Machine-learning estimates, not calculations

Within ML-predicted HSE06, vacancy-mediated Mn diffusion in GaAs in F-43m (zinc-blende, on Ga's site, paired with a vacancy of Ga, charge +1) is found to have a migration enthalpy of 2.21 eV.